Estimated by a model fitted to DFT

ML-estimated HSE06 run on 4H-SiC, Si_C-Li_i complex (remark: shallow levels aren't counted) finished: transition level above valence band (+1/-1) = 3.02 eV
ML-HSE06 run on Si-I, V_Si-Co_i complex (remark: shallow levels aren't counted) finished: +1/0 level, VBM-referenced = 0.13 eV
estimated HSE06 run on diamond-cubic Ge (space group Fd-3m), nearest-neighbour configuration of S on the Ge sublattice and the O interstitial (remark: shallow levels aren't counted) finished: E(+1/0) − E_VBM = 0.3 eV
ML-estimated HSE06 run on bixbyite Y2O3, complex of a Zr atom occupying an Y site and an extra, interstitial Be atom (remark: shallow levels aren't counted) finished: 0/-1 level, VBM-referenced = 5.32 eV